Learned estimates of DFT results for real and hypothetical materials (not first-principles results)

With ML-r2SCAN, we obtain for Ag2Si4O9 [C2/m] a total integrated IR intensity of 11498 km/mol. Calculations on SnTiCa₂O₆ [R3] with ML-r2SCAN yield an estimated minimum vertical gap between the valence and conduction bands of 3.86 eV.